At the ML-r²SCAN with spin–orbit coupling level, Cs2BTeSe2 (P2/c, no. 13) shows a spin-splitting parameter α of the valence band of 0.0000 eV Å.